# Machine-learning estimates (not first-principles results)

normal spinel MgIn2S4(100) covered by cubic SrPd2(111), coincidence cell 2 / ML-r2SCAN+rVV10 / minimum interfacial distance: 2.39 angstrom
rhombohedral Sr3P2O8(01-12) covered by B32 LiGa(110) / ML-r2SCAN+rVV10 / minimum interfacial distance: 1.89 angstrom